ML estimates for known or invented materials (not first-principles results).

- Pd2SnAs in P21/c, neutral Sn vacancy, Sn-rich: ML-DFT-r2SCAN formation energy E_f 1.41 eV
- trigonal Sc₃AuPt₂ in P3̄m1, #164, neutral missing Au atom, Au-rich: ML-DFT-r2SCAN formation energy E_f 1.21 eV
- triclinic ordered Ba₀.₇₅Sr₀.₂₅Sb₂Se₄ in P1̄, #2, neutral missing Sb atom, Sb-rich: ML-r2SCAN+rVV10 formation energy E_f 1.98 eV
- orthorhombic CaLaGaP in Cmcm, #63, neutral missing La atom, La-rich: ML-DFT-r2SCAN formation energy E_f 4.03 eV
- tetragonal W₃Ni₁₂Ge in P4/mmm, #123, neutral missing Ge atom, Ge-rich: ML-DFT-PBEsol formation energy E_f 1.11 eV
- rhombohedral ordered Cs₀.₅Li₀.₅Ir₃O₆ in R3, #146, neutral missing O atom, O-rich: ML-DFT-r2SCAN formation energy E_f 2.68 eV
- monoclinic Zr₃Cu₄Al₂ in P2₁, #4, neutral missing Zr atom, Zr-rich: ML-DFT-r2SCAN formation energy E_f 2.77 eV
- orthorhombic RbMg₄Mn₆O₁₅ in Imm2, #44, neutral missing O atom, O-rich: ML-DFT-r2SCAN formation energy E_f 3.00 eV
- Fe4Ni3 in P-1, neutral Ni vacancy, Ni-rich: ML-DFT-r2SCAN formation energy E_f 1.77 eV
- tetragonal CoInSiSe₄ in I4̄, #82, neutral missing Se atom, Se-rich: ML-r2SCAN+rVV10 formation energy E_f 2.34 eV
- monoclinic La₂Fe₈Sn₃Pd₂ in P2₁/c, #14, neutral missing Sn atom, Sn-rich: ML-DFT-r2SCAN formation energy E_f 2.20 eV
- tetragonal Sc₅Ga₄ in P4₁2₁2, #92, neutral missing Ga atom, Ga-rich: ML-DFT-r2SCAN formation energy E_f 2.30 eV
- Mg2SnO4 in P4122, neutral O vacancy, O-rich: ML-r2SCANh formation energy E_f 5.07 eV
- tetragonal Pt₅PbGa in P4/mmm, #123, neutral missing Pt atom, Pt-rich: ML-DFT-PBEsol formation energy E_f 0.42 eV
- Rb3HgBr5 in I4/mcm, neutral Br vacancy, Br-rich: ML-r2SCAN+U+rVV10 formation energy E_f 1.92 eV
- triclinic ordered Cs₁.₅Rb₁.₅TaTe₄ in P1̄, #2, neutral missing Rb atom, Rb-rich: ML-r2SCAN+rVV10 formation energy E_f 3.14 eV
- orthorhombic Zn₂HfO₄ in Pbcn, #60, neutral missing O atom, O-rich: ML-DFT-r2SCAN formation energy E_f 4.94 eV
- rhombohedral LaCu₃O₆ in R3m, #160, neutral missing La atom, La-rich: ML-DFT-r2SCAN formation energy E_f 12.07 eV
- cubic ordered GaSb₀.₇₅As₀.₂₅ in P4̄3m, #215, neutral missing As atom, As-rich: ML-r2SCAN+rVV10 formation energy E_f 3.44 eV
- SrPdPt2 in P63/mmc, neutral Pd vacancy, Pd-rich: ML-DFT-r2SCAN formation energy E_f 0.74 eV
- MgRu4Ga12 in Amm2, neutral Ga vacancy, Ga-rich: ML-DFT-PBEsol formation energy E_f 1.36 eV
- rhombohedral Mn₃V₂O₈ in R3̄m, #166, neutral missing vanadium atom, V-rich: ML-DFT-r2SCAN formation energy E_f 9.62 eV
- Zr5S4 in I4/m, neutral Zr vacancy, Zr-rich: ML-DFT-r2SCAN formation energy E_f 1.22 eV
- monoclinic Al₂S₃ in C2/m, #12, neutral missing S atom, S-rich: ML-DFT-r2SCAN formation energy E_f 3.23 eV
- TmCuIn2 in Cmcm, neutral Tm vacancy, Tm-rich: ML-DFT-r2SCAN formation energy E_f 2.06 eV
- monoclinic U₂TeSe₂ in C2/m, #12, neutral missing Se atom, Se-rich: ML-DFT-r2SCAN formation energy E_f 4.34 eV
- tetragonal Fe₇GaAl₄ in P4/mmm, #123, neutral missing Al atom, Al-rich: ML-DFT-r2SCAN formation energy E_f 1.94 eV
- Mg2Ti3ScS8 in C2/m, neutral Ti vacancy, Ti-rich: ML-DFT-r2SCAN formation energy E_f 3.43 eV
- tetragonal Ba₂HfSe₄ in P4₂/ncm, #138, neutral missing Ba atom, Ba-rich: ML-r2SCAN+rVV10 formation energy E_f 6.62 eV
- orthorhombic SrNiIn₄ in Pmma, #51, neutral missing Sr atom, Sr-rich: ML-DFT-r2SCAN formation energy E_f 2.22 eV
- orthorhombic HoRu₂B₂ in Fddd, #70, neutral missing B atom, B-rich: ML-DFT-r2SCAN formation energy E_f 2.34 eV
- Pb2IrO6 in Pbcn, neutral O vacancy, O-rich: ML-DFT-r2SCAN formation energy E_f 1.22 eV